Rough figures, taken from calculations and perturbed at random

InGaZnO4 (P2/m), Sn on In's site next to interstitial O, an ordered alloy by approximate HSE06 (remark: Sn_In–O_i(-1) is lower with its parts further apart) -> association energy (Sn_In^1+ + O_i^2- -> (Sn_In-O_i)^1-, energy released on pairing) -0.12 eV
m-HfO2, copper interstitial next to strontium at the hafnium position by approximate HSE06 -> association energy (Sr_Hf^2- + Cu_i^1+ -> (Sr_Hf-Cu_i)^1-, energy released on pairing) 0.75 eV
AlN, aluminum vacancy next to beryllium at the aluminum position by approximate HSE06 (remark: Be_Al–v_Al(-4) may not be converged; Be_Al–v_Al can rearrange into a lower defect; v_Al can rearrange into a lower defect) -> association energy (Be_Al^1- + V_Al^3- -> (Be_Al-V_Al)^4-, energy released on pairing) -1.51 eV